1. Hg11 Tl1 [P6/mmm]: ML-r2SCAN+rVV10 incompressibility 32.2 GPa
2. Ga1 O7 Sb1 Sc1 Y1 [Imma]: ML-r2SCAN incompressibility 191 GPa
3. Ag4 Cd4 In4 S3 Se9 [P$\bar{1}$]: ML-r2SCAN+rVV10 incompressibility 50.6 GPa
4. Al4 N18 Ta3 Zr10 [I4/m]: ML-r2SCAN incompressibility 266 GPa
5. La1 Pd6 Zr1 [P4/mmm]: ML-r2SCAN incompressibility 147 GPa
6. Al2 Ge4 Sc3 [P31m]: ML-r2SCAN incompressibility 85 GPa
7. In3GaRh2 [P4/mmm]: ML-r2SCAN incompressibility 111 GPa
8. Ra4CaZr5O15 [R-3m]: ML-r2SCAN incompressibility 161 GPa